A fitted model's guesses for real and hypothetical materials (not calculations)

Calculations on ordered GaI0.5Br0.5O (P2, monoclinic) (T = 300 K) with ML-r²SCAN+rVV10 yield a κL (isotopically pure) of 2.61 W/(m K). Calculations on SrAsSe (Pnma, orthorhombic) (T = 300 K) with ML-r²SCAN yield a κL (isotopically pure) of 2.72 W/(m K). With ML-r²SCAN+rVV10, we obtain for beta-ZrNBr (T = 300 K) a κL (isotopically pure) of 14.0 W/(m K). With ML-r²SCAN, we obtain for ordered AlSe0.5S0.5 (R3m, rhombohedral) (temperature: 300) a r2SCAN-BTE orientationally averaged lattice thermal conductivity at 300 K in the isotopically pure limit of 25.8 W/(m K).